Surrogate-model predictions for real and hypothetical materials (not calculations).

Calculations on BeSc2Se4 in I-4 with ML-r2SCAN+rVV10 yield an electron effective mass of 0.90 electron masses. With ML-DFT (r2SCAN), we obtain for crystalline NbAlN2 on amorphous HfO2 with 2 O/nm² between them (remark: a learned potential made the glass) a unrelaxed work of separation of 4.08 J/m². With ML-r2SCAN+rVV10, we obtain for amorphous Al17As30Se53 (at.%) (remark: a learned potential made the glass) a Young's modulus of 23.0 GPa. With ML-r2SCAN+rVV10, we obtain for monolayer MoSSe (Se side down) on a ZrSiS electrode a unrelaxed work of separation of 0.30 J/m². With ML-DFT (r2SCAN), we obtain for the (112) surface plane of GdRuC in P4_2/mmc a work function of 3.34 eV. Calculations on RbTlBiF6 in P2_1/c with ML-DFT (r2SCAN) yield a bulk modulus of 39.9 GPa. With ML-DFT (r2SCAN), we obtain for ReRuIrB6 in Amm2 a formation energy of -0.29 eV per atom. With ML-DFT (r2SCAN), we obtain for Fe2Co4AlSi in P4/mmm a phonon-limited resistivity at 300 K of 6.2 μΩ cm.